Estimates from a network trained on simulations for possibly hypothetical materials (not first-principles results)

We ran ML-r²SCAN+rVV10 with HSE06 band edges on P6/mmm TaB2(10-12) on Pbam PbZrO3(100) (remark: this method failed a lab check) and found that its n-type SBH is 1.57 eV.